NbO$_{8}$ScSe$_{2}$ [P2$_{1}$/c, #14], point defect Mg$_{Sc}$
functional: ML-r²SCAN with HSE06 band edges
remark: further charges may be stable
(0/-1) thermodynamic transition level above the valence band edge: 0.98 eV

Ge$_{2}$Se$_{3}$Te [I$\bar{4}$, #82], point defect Ge$_{Se}$
functional: ML-r²SCAN+rVV10 with HSE06 band edges
remark: further charges may be stable
(0/-1) thermodynamic transition level above the valence band edge: 1.20 eV

Al$_{2}$BeTe$_{4}$ [I$\bar{4}$, #82], point defect As$_{Te}$
functional: ML-r²SCAN+rVV10 with HSE06 band edges
remark: further charges may be stable
(0/-1) thermodynamic transition level above the valence band edge: 0.56 eV

MgCdSn2As4 [I-4], Sb on Sn's site
functional: ML-HSE06
remark: further charges may be stable
(0/-1) thermodynamic transition level above the valence band edge: 1.19 eV

Al$_{7}$N$_{8}$Y [Cm, #8], point defect Ni$_{Y}$
functional: ML-DD-RSH-CAM
remark: further charges may be stable
(0/-1) thermodynamic transition level above the valence band edge: 2.42 eV

Ga$_{4}$O$_{15}$Y$_{6}$ [R3, #146], point defect O$_{i}$
functional: ML-r²SCAN with HSE06 band edges
remark: further charges may be stable
(0/-1) thermodynamic transition level above the valence band edge: 1.73 eV

Ag2Al2SeS3 [C2], S on Al's site
functional: ML-r²SCAN with HSE06 band edges
remark: further charges may be stable
(0/-1) thermodynamic transition level above the valence band edge: 1.22 eV

InP$_{3}$Si [Pnma, #62], point defect Th$_{P}$
functional: ML-r²SCAN with HSE06 band edges
remark: further charges may be stable
(0/-1) thermodynamic transition level above the valence band edge: 0.25 eV

F$_{6}$PbRhTl [P$\bar{3}$1c, #163], point defect Rh$_{Tl}$
functional: ML-r²SCAN with HSE06 band edges
remark: further charges may be stable
(0/-1) thermodynamic transition level above the valence band edge: 2.73 eV

AgBa$_{2}$O$_{6}$W [C2/m, #12], point defect V$_{Ba}$
functional: ML-r²SCAN with HSE06 band edges
remark: further charges may be stable
(0/-1) thermodynamic transition level above the valence band edge: 0.28 eV

B$_{2}$CsO$_{6}$Ta [Pmn2$_{1}$, #31], point defect Ce$_{Ta}$
functional: ML-r²SCAN with HSE06 band edges
remark: further charges may be stable
(0/-1) thermodynamic transition level above the valence band edge: 1.41 eV

K3Ga2As3 [P21/m], K vacancy
functional: ML-HSE06
remark: further charges may be stable
(0/-1) thermodynamic transition level above the valence band edge: 0.09 eV